Estimates, from a fitted model

ML-estimated elastic constant c44 [gigapascals]:
CeNb6, 24.5
Ti5SiB2, 129
Sc6Zn3FePt6O25, 61
HoCo2B2Si, 103
Ni3.04Co0.792Fe0.088Ta0.08, 133
Fe0.06Ni0.94, 130
CsBaF3, 13.8
Ir2Fe2GdC, 59